Q: What does ML-r2SCAN give for ordered AlSb0.125As0.875 (F-43m)?
A: The shear modulus G is 43.4 GPa.

Q: What does ML-r²SCAN+U give for a neutral Cd vacancy in Ga6CoCd2O12 (R-3) (cadmium-rich environment)?
A: The E_form is 3.98 eV.

Q: What does ML-r²SCAN+U give for AuCu24Dy4Ag3O32 (Im-3) (remark: 4f levels left out)?
A: The predicted band-gap energy is 0.55 eV.

Q: What does ML-r²SCAN+rVV10 give for Sr32OTe31 (R3m)?
A: The bulk modulus B_0 is 34.4 GPa.

Q: What does ML-r²SCAN+U give for KCeC2O6 (C2/c) (remark: without LO-TO splitting)?
A: The ω_max(Γ) is 1505 cm⁻¹.

Task: estimate the ML-r2SCAN result for the (331) MgFeIr2 surface (Fm-3m).
Answer: E_vac − E_F 4.33 eV

Task: estimate the ML-r2SCAN result for Y2GeCl2 (R-3m).
Answer: high-frequency dielectric constant 9.8

Task: estimate the ML-r²SCAN+rVV10 result for amorphous Te54S37Ge7Ag2 (remark: a learned potential made the glass).
Answer: energy of formation ΔE_f 0.06 eV per atom

Task: estimate the ML-HSE06 result for the (10-2) B3BiO3 surface (C2/m) (from the bulk band edges).
Answer: IP 4.69 eV

Q: What does ML-r2SCAN give for Na2AgIrF8 (P42/mnm)?
A: The predicted band-gap energy is 0.31 eV.

Task: estimate the ML-r²SCAN with hybrid band edges result for the amorphous Bi0.8Zr0.2O1.6–GaAs interface (remark: a learned potential made the glass; this method failed a lab check).
Answer: conduction band discontinuity ΔE_c (positive if higher in the insulator) 0.51 eV

Q: What does ML-HSE06 give for V4TlPuSr6O20 (Pc)?
A: The predicted band-gap energy is 3.10 eV.

Task: estimate the ML-r2SCAN result for the (0001) TiAlO3 surface (R32).
Answer: specific surface energy 1.55 J m⁻²

Q: What does ML-r2SCAN give for the (101) GaTlRb6P4 surface (P2_1/m)?
A: The IP is 2.30 eV.

Q: What does ML-r²SCAN+rVV10 give for the InSbS3(001)/Ti(0001) interface (remark: this method failed a lab check)?
A: The work of separation (WoS) is 3.47 J m⁻².

Task: estimate the ML-r²SCAN+rVV10 result for amorphous SiO2-Y2O3-Al2O3 (molar ratio 65.8:28.2:6) (remark: a learned potential made the glass).
Answer: material density 3.73 g/cm3